C8H15N3O (P-1); ML-r2SCAN+rVV10 shifted to the HSE06 gap; static index of refraction (electronic only): 1.7
RuCoMnSi (F-43m); ML-r²SCAN; D(EF): 0.36 per eV per atom